Surrogate-model predictions

## wurtzite GaN [P63mc], Zr on Ga's site next to interstitial H
ML-predicted HSE06 results
remark: shallow levels aren't counted
ε(+2/0) − E_v: 2.1 eV

## anatase O2Ti [I4_1/amd], defect pair of magnesium on the titanium site and lanthanum on the titanium site (MgTi–LaTi)
ML-HSE06 results
remark: shallow levels aren't counted
E_c − ε(0/-1): 2.51 eV

## zinc-blende AsB [F-43m], platinum hopping between interstitial positions, q=0
estimated r2SCAN results
migration barrier: 1.18 eV

## beta-Ga2O3 [C2/m], defect pair of manganese on the gallium site and iron on the gallium site (MnGa–FeGa)
ML-predicted HSE06 results
E_bind (Fe_Ga^0 + Mn_Ga^0 ⇌ (Fe_Ga-Mn_Ga)^0, isolated defects minus complex): 0.09 eV